SrNbVO6 in P21
functional: ML-r2SCAN meta-GGA
effective mass of a hole (m*h): 4 m0

RbGeSbSe3 in P21/m
functional: ML-r2SCAN+rVV10
effective mass of a hole (m*h): 0.9 m0

ordered Zn0.5Cd0.5O in P3, trigonal
functional: ML-r2SCAN, averaged at 300 K, over all directions
avg. mh*: 2.1 m0

Ag1 S1 Sb1 Te1 in C2/m, monoclinic
functional: ML-r2SCAN meta-GGA
effective mass of a hole (m*h): 0.5 m0

Cs3K3W2S14 in P21/c
functional: ML-r2SCAN+U
effective mass of a hole (m*h): 8 m0

Cl6 Mg1 Mn1 Pb1 in P-31c, trigonal
functional: ML-r2SCAN+U+rVV10
effective mass of a hole (m*h): 1.7 m0

NH4PO2N2H4 in P21/c
functional: ML-r2SCAN+rVV10
effective mass of a hole (m*h): 9 m0

Li2 O8 Pb1 Sr1 V2 in P-4, tetragonal
functional: ML-r2SCAN meta-GGA
effective mass of a hole (m*h): 4 m0

Br2 Cs1 Eu1 I1 in P3m1, trigonal
functional: ML-r2SCAN+rVV10
effective mass of a hole (m*h): 26 m0

C13H13F2IN2 in P-1
functional: ML-r2SCAN+rVV10
effective mass of a hole (m*h): 9 m0

BaSe3 in P21212
functional: ML-r2SCAN+rVV10
effective mass of a hole (m*h): 1.5 m0

K6 O2 Te1 in P31m, trigonal
functional: ML-r2SCAN+rVV10
effective mass of a hole (m*h): 11 m0